Estimates from a network trained on simulations (not calculations):

1. monoclinic SrAs₂O₄ (P2₁/c, #14), at 300 K: ML-DFT (r2SCAN) wave-like tunneling share of κL in percent 11.8
2. trigonal TaSnInS₆ (P312, #149): ML-r2SCAN+rVV10 shifted to the HSE06 gap predicted absorption edge offset above Eg 0.468 eV
3. cubic BaS (100)/tetragonal K₂PdCl₄ (201) stack: ML-r2SCAN+rVV10 with HSE06 band edges electron barrier from the substrate into the film 1.76 eV
4. tetragonal Co₁₄Mn₃Lu₃Ge₂C₃ (P4/mmm, #123): ML-DFT (r2SCAN) cohesive energy (E_coh) 5.02 eV atom⁻¹
5. monoclinic AlRh₂Ca₂ (C2/m, #12): ML-DFT (r2SCAN) interband contribution to ε2 at 0.5 eV 45.3
6. tetragonal Hf₃GeO₈ (I-42m, #121), at 300 K: ML-DFT (r2SCAN) lattice thermal conductivity (kL) 4.0 W m⁻¹ K⁻¹
7. monoclinic Pd₂BrClF₁₀ (C2/c, #15): ML-r2SCAN+U shifted to the HSE06 gap static electronic birefringence 0.42
8. Sn2TaF9 (P213): ML-r2SCAN+rVV10 shifted to the HSE06 gap threshold energy for direct absorption of 10 per micrometer 5.58 eV
9. CsKPb2Cl6 (Amm2): ML-r2SCAN+rVV10 predicted minimum vertical gap between the valence and conduction bands 2.86 eV
10. hexagonal In₄CuPt₂ (P6₃/m, #176): ML-DFT (r2SCAN) opaque-surface solar absorptance α_sol 30.0 %
11. tetragonal VGa₇ (P4/mmm, #123): ML-DFT (r2SCAN) modulus of elasticity 71 GPa
12. AuTa5Cu6 (Immm): ML-DFT (r2SCAN) reflectance trough wavelength 446 nm
13. orthorhombic Cu₆Fe₅Mn (Immm, #71): ML-DFT (r2SCAN) elastic stiffness C11 227 GPa
14. ScNbO4 (P21/c), at 300 K: ML-DFT (r2SCAN) four-phonon scattering as a percentage of all scattering of heat-carrying phonons 13.7
15. rhombohedral YScZnO₄ (R3m, #160): ML-DD-r2SCANH with spin-orbit coupling Eg^dir − Eg (DD-r2SCANH) 0.008 eV
16. cubic Ni₆Zr₁₂Sb (Im-3, #204): ML-DFT (r2SCAN) electronic density of states N(EF) with SO coupling 0.93 per eV per atom